The ML-estimated enthalpy of formation from the elements exhibited by Cl2O is -0.13 eV/atom.